Compound  Space group  Functional  Reflectance (550 nm) [%]
Ti12Y  I-4m2, No. 119  ML-r²SCAN  57.2
AuRhCr2Mn2N2  P1, No. 1  ML-r²SCAN  49.8
Ba3MgZn2SnPt  Pm  ML-r²SCAN  47.6
Co2MnAl  P4/mmm  ML-r²SCAN  47.1
NiSrP2  Cmcm, No. 63  ML-r²SCAN  42.9
Sm2Y4Ga9Ge6Rh10  Amm2  ML-r²SCAN  48.0
Au4RhNi  P2/m, No. 10  ML-r2SCAN+rVV10  63.7
Au5Pt4SrBa3  Imm2, No. 44  ML-r²SCAN  44.7
GaZn7Ca2  P-4m2, No. 115  ML-r²SCAN  69.5
AuPd3Nd2Ge4  P-4m2, No. 115  ML-r²SCAN  48.8
RhMn2Ti  P1, No. 1  ML-r²SCAN  54.9
Pt7NiCo7V7Mn7  R3m, No. 160  ML-r²SCAN  59.4